Machine-learning estimates, not calculations

| Formula | Symmetry | Case | Functional | Result |
|---|---|---|---|---|
| LiTaO3 | R3c | S atom at an interstitial site with charge -2, rhombohedral | ML-predicted r2SCAN | migration barrier 1.26 eV |
| MgO | - | Cl atom at an interstitial site carrying total charge +3, rock-salt | surrogate r2SCAN | energy barrier for diffusion (excluding formation) 1.36 eV |
| SnO2 | P42/mnm | vacancy-mediated W diffusion, rutile, on Sn's site, paired with a vacancy of Sn, charge -4 | ML-estimated r2SCAN | migration enthalpy 3.54 eV |
| monoclinic HfO2 | - | Fe in interstitial configuration with charge +1 | estimated r2SCAN | migration energy 2.91 eV |
| HfSiO4 | I41/amd | migration of interstitial Ge, zircon-type, charge +2 | ML-HSE06 | hopping barrier for long-range diffusion 0.84 eV |
| SrTiO3 | I4/mcm | +2 state of Se_O + V_O complex, tetragonal | ML-predicted r2SCAN | hopping barrier for long-range diffusion 1.17 eV |
| LaAlO3 | R-3c | B migration by the interstitial mechanism, rhombohedral, charge +1 | estimated r2SCAN | migration barrier 1.71 eV |
| 4H-SiC | - | Cd on Si moving with a neighbouring V_Si carrying total charge +2 | ML-predicted HSE06 | migration barrier 4.58 eV |
| cubic BN | - | Ca interstitial in charge state +2 | ML-estimated r2SCAN | migration enthalpy 2.01 eV |
| fluorite CaF2 | - | Hf interstitial, q = 0 | estimated r2SCAN | migration barrier 1.3 eV |
| Al2O3 | - | Sn interstitial carrying total charge +2, corundum | ML-predicted r2SCAN | migration barrier 2.47 eV |
| ZnO | - | 0 state of Ar on interstitial sites, wurtzite | surrogate r2SCAN | migration barrier 0.85 eV |